Machine-learning estimates, not calculations

According to ML-r²SCAN+rVV10, indium (110) (I4/mmm) with a rhenium (0001) (P6₃/mmc) overlayer has a work of separation of 2.72 J/m². According to ML-r²SCAN+rVV10, sodium (110) deposited on lithium tantalate (10−10) (remark: this method failed a lab check: a work of adhesion's change between two substrates) has a work of separation of 0.77 J/m². According to ML-r²SCAN+rVV10, lutetium titanate (110) (Fd-3m) with a gallium arsenide (110) (F-43m) overlayer has a work of separation of 0.49 J/m². At the ML-r²SCAN+rVV10 level, P-62m Pd2Si(10-10) on Fm-3m YH2(110) shows a work of separation of 2.09 J/m². At the ML-r²SCAN+rVV10 level, platinum (100) (Fm-3m) with a nickel monoboride (111) (Cmcm) overlayer shows a work of separation of 4.3 J/m². According to ML-r²SCAN+rVV10, rubidium hexachlorotellurate (111) (Fm-3m) with a Co₂Al₉ (101) (P2₁/c) overlayer (remark: this method failed a lab check: work of separation) has a work of separation of 0.95 J/m². At the ML-r²SCAN+rVV10 level, zirconium (0001) (P6₃/mmc) with an YNi₂ (111) (Fd-3m) overlayer shows a work of separation of 3.33 J/m². At the ML-r²SCAN+rVV10 level, P-6m2 MoP(10-10) on F-43m ScNiSb(110) (remark: this method failed a lab check: work of separation) shows a work of separation of 2.18 J/m².